All results below come from a machine-learned surrogate that estimates what the named method would give; none is a calculation or measurement. Some random noise has been added.

For a system consisting of a layer of Nb(110) on a substrate of rutile-type MgF2(101) with 8.5e14 P atoms per square centimetre sandwiched between them (remark: this method failed a lab check: a work of adhesion's change between two substrates), the ML-estimated r2SCAN+rVV10 interfacial work of separation is about 0.39 J/m².
The table lists the ML-estimated r2SCAN+rVV10 work of separation (relaxed, with the impurity staying on whichever surface gives the lower energy) for the Ta(110)/wurtzite-type AlN(11-20) stack with 1.2e15 B atoms per square centimetre between the layers (remark: this method failed its lab check) as 2.7 J/m2.
ML-estimated r2SCAN+rVV10 puts the relaxed work of adhesion for the RuAl(110)/B-ended aluminium diboride-type ZrB2(0001) interface with an amount of C equivalent to 0.19 ML (remark: this method has passed no lab check, and failed one on pairs that react) at 4.0 J/m².
Q: What is the ML-estimated r2SCAN+rVV10 relaxed film-substrate work of separation for rock salt-type VC(001) coated with Ag(001), with 5.2 atoms of S per square nanometre at the boundary (remark: this method has passed no lab check, and failed one on pairs that react)? A: 1.0 J/m².
The ML-estimated r2SCAN+rVV10 result for the work of separation (relaxed separated slabs minus the joined interface, per unit area, with the impurity on its preferred side) of a layer of W(110) on a substrate of rock salt-type TiN(110) with 5.9e14 C atoms per square centimetre sandwiched between them (remark: this method has passed no lab check, and failed one on pairs that react) is 3.92 J/m2.
